Ba2CoIrHf6 (P3m1) by ML-r2SCAN meta-GGA → estimated bandgap energy 0.00 eV
Sr2NiPt3 (Pmm2) by ML-r2SCAN meta-GGA → estimated bandgap energy 0.00 eV